Machine-learning estimates, not calculations

Formula & Functional & Remark & Ideal work of separation (W_sep) [J m-2] \\
\hline
tetragonal Ta2B (211)/trigonal SnS2 (0001) stack & ML-estimated r²SCAN+rVV10 & this method failed a lab check: work of separation & 3.16 \\
bcc W (110)/cubic TiRu (100) stack & ML-estimated r²SCAN+rVV10 & - & 5.35 \\
cubic HoTe (100)/hexagonal V2AlC (0001) stack & ML-estimated r²SCAN+rVV10 & - & 2.35 \\
tetragonal TaP (001)/tetragonal Nb21S8 (100) stack & ML-estimated r²SCAN+rVV10 & - & 4.49 \\
cubic LaSn3 (110)/hexagonal HfB2 (10-11) stack & ML-estimated r²SCAN+rVV10 & - & 2 \\
Fd-3m LaNi2(110) on Pmmn RuB2(100) & ML-estimated r²SCAN+rVV10 & - & 3.85 \\
Fm-3m ZrB12(100) on Fm-3m ScN(100) & ML-estimated r²SCAN+rVV10 & this method failed a lab check: work of separation & 3.02 \\
cubic BaSe (100)/trigonal Li2ZrF6 (10-10) stack & ML-estimated r²SCAN+rVV10 & - & 0.61 \\